Estimated by a model fitted to DFT

Task: estimate the estimated HSE06 result for Al on In's site next to C on Ga's site in CuAu-I ordered InGaAs2 (P-4m2) (an ordered alloy).
Answer: pair binding energy (Fermi energy at the conduction band edge, energy cost of separating the pair) -0.06 eV

Task: estimate the ML-estimated HSE06 result for a Hf_{Ge}-B_{Ge} pair in quartz-type GeO₂.
Answer: pair binding energy (Fermi level at the host's own trapped hole's level, energy cost of separating the pair) 0.59 eV